These calculated values have been blurred a little, so none is exact

[approximate HSE06] orthorhombic Si2N2O, Al occupying one Si site as a nearest neighbour of the N vacancy (remark: Al_Si–v_N can rearrange into a lower defect): ε(-1/-2) measured down from the conduction band edge = 2.17 eV
[approximate HSE06] polar orthorhombic HfO2, C_O substitutional defect as a nearest neighbour of Ti substituting for Hf: energy of the -2/-3 transition below the conduction band bottom = 1.39 eV
[approximate HSE06] wurtzite BeO (P63mc), first-neighbour pair formed by B substituting for Be and substitutional B on the Be site (remark: the host may rearrange around B_Be–B_Be(-4); B_Be–B_Be(-4) may not be converged; B_Be–B_Be(-6) has rearranged away from the named sites; some electrons of B_Be–B_Be(-6) may be the host's own; B_Be–B_Be(-6) may not be converged): E_C − ε(-4/-6) = 0.23 eV